These calculated values have been blurred a little, so none is exact

## α-quartz SiO2 [P3_221], As-As pair (As_Si–As_Si)
approximate HSE results
remark: the host may rearrange around As_Si–As_Si(0)
binding energy E_b (positive if bound) for As_Si′ + As_Si^• → (As_Si-As_Si)^×: 2.44 eV

## quartz-type GeO2, N-Si pair (N_O–Si_Ge)
approximate HSE results
remark: the host may rearrange around N_O–Si_Ge(+2); the host may rearrange around N_O(+2)
binding energy E_b (positive if bound) for Fermi level at the host's own trapped hole's level: -0.3 eV

## HfZrO4 (hafnium zirconium oxide) [Pc], Mg-W pair (Mg_Hf–W_Hf), an ordered alloy
approximate HSE results
binding energy E_b (positive if bound) for Mg_Hf′ + W_Hf^•• → (Mg_Hf-W_Hf)^•: 1.04 eV

## zincblende GaP, interstitial Sb (Sb_i) diffusion, charge state -1
approximate HSE results
three-dimensional migration energy: 1.74 eV

## 2H-WSe2, O-O pair (O_Se–O_Se)
approximate HSE results
binding energy E_b (positive if bound) for Fermi level in the middle of the gap: 0.29 eV

## wurtzite GaN [P6_3mc], Be-Cd pair (Be_Ga–Cd_Ga)
approximate HSE results
remark: the host may rearrange around Be_Ga–Cd_Ga(+1)
trap depth E_c − E_t (+1/-1): 2.43 eV

## monoclinic HfO2, F-La pair (F_O–La_Hf)
approximate HSE results
trap level E_t − E_v (0/-2): 5.75 eV

## InGaZnO4 (indium gallium zinc oxide) [P2/m], H-H pair (H_i–H_i), an ordered alloy
approximate HSE results
binding energy E_b (positive if bound) for Fermi level at the valence band maximum: -0.5 eV

## β-Ga2O3, N-vacancy pair (N_O–Va_O)
approximate HSE results
trap level E_t − E_v (+1/-1): 3.06 eV

## Si2N2O [Cmc21], vacancy of Si next to interstitial H
approximate HSE results
remark: the host may rearrange around v_Si–H_i(+1); v_Si can rearrange into a lower defect
binding energy E_b (positive if bound) for Va_Si^× + H_i^• → (Va_Si-H_i)^•: 2.19 eV

## w-AlN, C-vacancy pair (C_N–Va_Al)
approximate HSE results
remark: C_N–v_Al(+2) can rearrange into a lower defect; C_N–v_Al(+2) may not be converged; C_N–v_Al can rearrange into a lower defect
trap depth E_c − E_t (+2/-2): 3.02 eV

## cubic Y2O3 [Ia-3], Ca-Hf pair (Ca_Y–Hf_Y)
approximate HSE results
trap depth E_c − E_t (0/-1): 0.77 eV

## C [Fd-3m], Ge-C pair (Ge_C–C_i)
approximate HSE results
binding energy E_b (positive if bound) for Fermi level at the valence band maximum: 1.28 eV

## zincblende GaAs, interstitial Hf (Hf_i) diffusion, charge state +1, unpaired electrons: 3
approximate HSE results
remark: The search reached its limit of time before it had tried every likely hop, so a lower path is likelier than usual; If the spin changes on the way, to 1 unpaired electrons, the barrier in r2SCAN could be as low as 0.88 eV
three-dimensional migration energy: 1.93 eV

## 4H-SiC, Al-vacancy pair (Al_Si–Va_C)
approximate HSE results
trap level E_t − E_v (0/-1): 2.29 eV

## h-BN, C-C pair (C_N–C_N)
approximate HSE results
binding energy E_b (positive if bound) for Fermi level at the conduction band minimum: -1.03 eV

## 2H-MoS2, N-vacancy pair (N_S–Va_S)
approximate HSE results
trap level E_t − E_v (0/-1): 0.15 eV

## CaF2 [Fm-3m], Ti migration by the interstitial mechanism, fluorite-type, charge +2, unpaired electrons: 2
approximate r²SCAN results
three-dimensional migration energy: 3.24 eV

## diamond cubic Si, P-Si pair (P_Si–Si_i)
approximate HSE results
remark: P_Si–Si_i(-1) has rearranged away from the named sites
binding energy E_b (positive if bound) for Fermi level at the conduction band minimum: 1.61 eV

## bixbyite In2O3 [Ia-3], Al on In's site next to N on O's site
approximate HSE results
trap level E_t − E_v (+1/0): 1.4 eV

## bcc Nb, interstitial He (He_i) diffusion
approximate r²SCAN results
three-dimensional migration energy: 0.25 eV

## CdTe [F-43m], Cl migration by the interstitial mechanism, zinc-blende, charge -1
approximate HSE results
three-dimensional migration energy: 0.58 eV

## alpha-Al2O3 [R-3c], Ca-Hf pair (Ca_Al–Hf_Al)
approximate HSE results
binding energy E_b (positive if bound) for Ca_Al^× + Hf_Al^• → (Ca_Al-Hf_Al)^•: 0.18 eV

## MgO [Fm-3m], Al on Mg's site next to Sc on Mg's site
approximate HSE results
binding energy E_b (positive if bound) for Al_Mg^• + Sc_Mg^× → (Al_Mg-Sc_Mg)^•: -0.12 eV

## β-Si3N4 [P6_3/m], Al-Mg pair (Al_Si–Mg_Si)
approximate HSE results
trap depth E_c − E_t (-1/-2): 4.85 eV

## rhombohedral TaLiO3, interstitial As (As_i) diffusion, charge state +5
approximate r²SCAN results
remark: The lowest form's or the saddle's largest moves, in the smaller cell and then in HSE06, add up to over 0.8 Å, so HSE06's value is less sure
three-dimensional migration energy: 3.11 eV

## monoclinic ZrO2, Al-N pair (Al_Zr–N_O)
approximate HSE results
remark: the host may rearrange around Al_Zr–N_O(0)
binding energy E_b (positive if bound) for Al_Zr′ + N_O^• → (Al_Zr-N_O)^×: 1.35 eV

## wurtzite ZnO, interstitial Ge (Ge_i) diffusion, charge state +4
approximate r²SCAN results
remark: In r2SCAN a form with the displaced host atom further from the guest, or the host further rearranged, lies up to 0.5 eV below the lowest compact form
ΔE_m for migration in the (0 0 1) plane: 1.85 eV

## ordered zincblende SiGe, interstitial Ga (Ga_i) diffusion, charge state +1
approximate r²SCAN results
three-dimensional migration energy: 1.62 eV

## Ge-I, S-S pair (S_Ge–S_Ge)
approximate HSE results
binding energy E_b (positive if bound) for S_Ge^• + S_Ge^• → (S_Ge-S_Ge)^••: 2.37 eV

## zircon-type HfSiO4, Va_O-mediated N_O diffusion, charge state -1
approximate r²SCAN results
remark: At the highest saddle the closed shell isn't the lowest electronic state
migration energy barrier along the [0 1 0] direction: 4.65 eV

## zincblende InP, C-H pair (C_P–H_i)
approximate HSE results
binding energy E_b (positive if bound) for neutral defects: 2.98 eV